ML-r2SCAN predicts that a TiSi3 gate on a-HfSiO4 (remark: a learned potential made the glass; this method failed a lab check) has an EWF of 4.26 eV.

ML-r2SCAN gives a FeRu gate on a-ZrO2, with 7 interfacial O atoms per nm² (remark: a learned potential made the glass; this method failed a lab check) an EWF of 5.08 eV.

ML-r2SCAN gives SrSi3As4 (P4/mmm) a shear modulus μ of 27.8 GPa.

ML-r2SCAN gives tantalum in nickel at 700 K a free energy of grain boundary segregation of -0.51 eV.

ML-r2SCAN gives the (210) LaPd2 surface (Fd-3m) a WF of 3.09 eV.

an ML model of the study of a defect (r2SCAN+rVV10, against HSE06's band edges, with one trapped carrier's self-interaction removed) gives a Ta dopant on an Al site (Ta_Al) in AlSeAt (Pnma) (remark: further charges may be stable) a defect formation energy at mid-gap under the most favorable growth conditions of 2.04 eV.

ML-r2SCAN+rVV10 gives 2L-Ti2SiS4 (remark: this method failed a lab check) a W_sep of 0.340 J m⁻².

ML-r2SCAN+rVV10 predicts that In6CoBiTe6Se6 (R-3) has a shear modulus μ of 16.0 GPa.

ML-r2SCAN+rVV10 with HSE06 band edges predicts that cubic SnTe(100)/tetragonal LaOBr(001), lattice match 2 has a valence band step from LaOBr to SnTe of 3.75 eV.

ML-r2SCAN+rVV10 gives the interface between Pd(111) and Pd2Si(0001) (Fe2P type) (remark: this method failed a lab check) an ideal work of separation of 3.45 J m⁻².

ML-r2SCAN with HSE06's shift gives amorphous Al-Si-Sc-O-N (cation ratio Al:Si:Sc = 51:28:21, N/(N+O) = 0.22) (remark: a learned potential made the glass; this method failed a lab check) an estimated E_Tauc of 4.90 eV.

ML-r2SCAN+rVV10 predicts that the cubic ZrRh3(110)/cubic BeSe(110) interface (remark: this method failed a lab check) has an ideal work of separation of 2.12 J m⁻².

ML-r2SCAN gives Ca3NiN (Cmcm) an estimated E_g of 0.00 eV.

ML-r2SCAN gives the (001) CeSb2O7 surface (Cmcm) a VBM depth below vacuum of 6.80 eV.

ML-r2SCAN with HSE06 band edges predicts that Y5Ge3 on AlGaAs2(001) (remark: this method failed a lab check) has a φ_Bn of 0.53 eV.

ML-r2SCAN+rVV10 gives the In–Sb antisite pair in InSbO3 (P2/m) (charge: 0) an E_f (close antisite pair) of 1.89 eV.